ML estimates for materials that may not exist (not simulated directly):

Compound	Space group	System	Functional	Remark	Result
I4/mmm VNi3(001) on I-42d MgGeAs2(110)	-	-	ML-r2SCAN+rVV10 with HSE06 band edges	this method failed a lab check	electron barrier 0.62 eV
NaBa3SiS3	Pban	Sb on Si's site	ML-DD-RSH-CAM	further charges may be stable	transition level above valence band (+1/0) 1.36 eV
amorphous Sn80As16Si4 oxide	-	-	ML-r2SCAN	a learned potential made the glass	static dielectric constant 13.5
PrCuS2(001) [P21/c] on InSe(0001) [P-6m2]	-	-	ML-r2SCAN+rVV10	this method failed a lab check	work of separation 0.28 J/m²
Bi3ScO6	R-3, no. 148	point defect Mg_Sc, at the allowed chemical potentials that minimize its formation energy	ML-r2SCAN with HSE06 band edges	further charges may be stable	formation energy with Fermi level in mid gap -0.63 eV
Y2NiGa10	P-4m2	-	ML-r2SCAN	-	plasma frequency 3.83 eV
La4Zr2Co3Pt9	Cmcm	-	ML-r2SCAN	-	plasma frequency 2.15 eV
NaAuHg2	Cmcm, no. 63	-	ML-r2SCAN	-	bulk modulus 39.8 GPa
P-3m1 Ta2C(01-11) on Pnma AlO2H(100)	-	-	ML-r2SCAN+rVV10 with HSE06 band edges	this method failed a lab check	electron barrier 3.05 eV
non-crystalline Si33.1Al8.8O15.1N42.9	-	-	ML-r2SCAN+rVV10	a learned potential made the glass	formation energy -1.56 eV/atom
Ni2PdTe6	C2/m, no. 12	(1 0 -1)-oriented surface	ML-r2SCAN+rVV10	-	work function 4.88 eV
ScHf2SnO	P4/mmm, no. 123	-	ML-r2SCAN	-	estimated band gap 0.00 eV
amorphous SiO2/HfO2 gate stack with 75% Th–25% V oxide dipole layer	-	-	ML-r2SCAN	a learned potential made the glass; this method failed a lab check; the HfO2 is largely crystalline	threshold shift -0.324 V
Sr2H2O5	Pna21, no. 33	(1 1 0)-oriented surface	ML-r2SCAN+U+rVV10	-	ionization energy 4.55 eV
Sr2HfTe4	Pbam, no. 55	-	ML-r2SCAN	-	estimated band gap 0.71 eV
Rb4Sn2P3Br5Cl22	P4/nmm	-	ML-HSE06	-	estimated band gap 2.81 eV